Predictions of a model fitted to DFT (not first-principles results).

When melt-quenched amorphous Se76Si24 is calculated with ML-HSE (remark: a learned potential made the glass), the estimated band gap excluding tail states is 2.71 eV.

We ran ML-r²SCAN on AuCa2Ga4Pd3 in #115 and found that its plasma energy ħω_p is 5.18 eV.

When Br11CsIrNaTl in #2 is calculated with ML-r²SCAN+U, the estimated band gap is 0.32 eV.

We ran ML-r²SCAN+rVV10 with HSE06 band edges on the Al3Sc(111)/MgWO4(−111) interface and found that its electron Schottky barrier is 0.54 eV.

When melt-quenched amorphous As51Sb5Sn5Te39 is calculated with ML-r²SCAN+rVV10 (remark: a learned potential made the glass), the formation energy E_f is 0.09 eV per atom.

When melt-quenched amorphous Pb0.48Zr0.3Y0.22O1.41 is calculated with ML-r²SCAN+rVV10 (remark: a learned potential made the glass), the formation energy E_f is -2.69 eV per atom.

When melt-quenched amorphous La0.71W0.29O1.935 is calculated with ML-r²SCAN+rVV10 (remark: a learned potential made the glass), the density (d) is 6.47 g/cm3.

We ran ML-HSE06 + spin-orbit coupling on Al0.125Ga0.875As0.75Sb0.25/Al0.3125Ga0.6875As0.9375Sb0.0625 on Ge(110) (remark: this method failed a lab check) and found that its E_c(Al0.3125Ga0.6875As0.9375Sb0.0625) - E_c(Al0.125Ga0.875As0.75Sb0.25) is 0.08 eV.

When C(N) in zinc-blende BN is calculated with ML-HSE (remark: further charges may be stable), the charge-state transition level (0/+1) referenced to the VBM is 0.17 eV.

When AlTe in #164 is calculated with ML-r²SCAN+rVV10, the electron effective mass m* is 0.42 m₀.

We ran ML-r²SCAN with HSE06 band edges on F(O) in ordered In1.75Ga0.25O3 in #15 (in the growth that favours it most) (remark: further charges may be stable) and found that its formation energy with the Fermi level at midgap is -1.54 eV.

We ran ML-HSE06, on the structure from r²SCAN on Cd3O23S6Ta in #14 and found that its optical dielectric constant ε_∞ calculated with HSE06 is 2.67.

We ran ML-r²SCANh on cubic Dy2O3 (remark: without LO-TO splitting) and found that its ω_max(Γ) is 599 cm^-1.

We ran an ML model of the study of adsorption in HSE06+D4 (starting from r²SCAN's structures) on O8SnZr3(10-1) surface in #3 and found that its ΔE_ads of H (HSE06-D4) is -0.47 eV.

We ran ML-r²SCAN+rVV10 on AlK4Se3 in #12 and found that its effective hole mass is 3.6 m₀.

When the LiBr(100) (Fm-3m)/ScNbO4(110) (P2/c) interface, coincidence cell 2 is calculated with ML-r²SCAN+rVV10 (remark: this method failed a lab check), the work of separation W_sep is 0.59 J/m2.

We ran ML-HSE on S(Ge) in Ag2GeRaS4 in #121 (remark: further charges may be stable) and found that its charge-state transition level (-1/0) referenced to the VBM is 0.71 eV.

When B6HfO18Sr7 in #148 is calculated with ML-r²SCAN, the electron effective mass m* is 0.64 m₀.

We ran ML-r²SCAN+rVV10 on the TiN(001)/Mo2C(111) interface (remark: this method failed a lab check) and found that its work of separation W_sep is 2.74 J/m2.

When the (113) surface of Ti9NbV2Sn2C9 in F222 is calculated with ML-RPBE, the RPBE adsorption energy of H is -0.70 eV.

We ran ML-r²SCAN on melt-quenched amorphous Ta0.64Al0.3Ga0.06O2.14 (remark: a learned potential made the glass) and found that its static relative permittivity ε_r is 13.7.

We ran ML-r²SCAN+rVV10 on Bi3Cl2I3In6MnSe12 in #62 and found that its effective hole mass is 3.3 m₀.

When BeHf9N5Sn in #155 is calculated with ML-r²SCAN, the bulk modulus B_0 is 190 GPa.

When a Sr contact on GaN(0001) is calculated with ML-r²SCAN, the interface energy per unit area is 0.61 J/m2.